Estimates, from a fitted model

# ML-estimated band gap [eV]; ML-estimated thermal conductivity [W/(m K)]; ML-estimated volume per atom [Å³ per atom]; ML-estimated linear thermal expansion coefficient [10⁻⁶/K]; ML-estimated Debye temperature [K]
CuTeP₆Se₉: 1.6 1.6 25 15 170
BeGeP₂: 1.8 56 17.4 5.1 550
SiMnTe₀.₂₄S₂.₇₆: 2.6 1.6 21 11 280
Co₁.₇Mn₀.₃Te₃O₈ (C2/c): 3.3 1.8 14.6 13 270
GaAg₅S₄: 1.6 0.34 20 17 180
GaBr₃O₉: 4.8 1.9 14.8 35 260
Nd0.5Ho1.5O3: 5.1 3.6 15.0 9 390
NbLuBa₂S₆: 1.4 1.0 25 11 270
FeCa₃PO₃F₈: 3.7 2.0 13.0 11 420
Ca₀.₆Sr₀.₄MnO₃: 1.5 2.5 10.7 14 590
Si₂PdBr₁₀: 2.2 1.0 33 28 110
CaMg₁.₃Sr₀.₇N₂: 2.7 4.2 15.6 12 510
Cd₀.₅In₁.₁₂₅Al₁.₁₂₅Ag₀.₂₅Te₄: 1.3 0.73 33 10 180
PdAgP₂S₆: 1.8 1.7 21 16 190
BSbS₄: 2.4 2.7 23 16 220
BiScNaCsSe₄: 1.1 0.59 29 19 200
RhLi₃O₃: 2.1 3.5 9.3 17 490
Nb₀.₈₅Ta₀.₁₅Bi₄ClO₈: 2.8 0.8 15.6 13 250
Ga₀.₉₈In₀.₀₂N: 3.2 69 11.6 3.9 620
BiCo₂GdO₆: 1.4 2.5 11.5 11 380
MnCd3Ag6Ge3S13: 2.2 0.69 23 5.8 220
SmLaO₃ (Pbcm): 5.2 2.1 15.8 11 380
Cs₂SbCl₆F: 3.2 0.50 31 41 120
CrC₄BrO₅: 2.9 4.2 17.5 18 250
TaInFe₂O₆ (Fm3̄m): 1.9 3.1 11.4 7.3 420
Na₃SBr: 3.5 2.1 25 32 290
YN₅Si₃: 4.6 9 11.4 4.3 740
CsBaSbS₃: 2.6 0.60 33 21 160
Al₀.₅₇₆Si₀.₀₆₄In₀.₁₃Ga₀.₂₃N: 4.1 9 11.3 4.6 700
Bi₀.₄₇Sb₁.₅₃Se₂.₇₃S₀.₂₇: 1.0 0.60 27 17 180
Ca₂Sb₂Se₃O₂: 1.4 1.3 22 18 220
Dy₂Ba₃P₄O₁₆: 6.9 1.7 14.0 12 380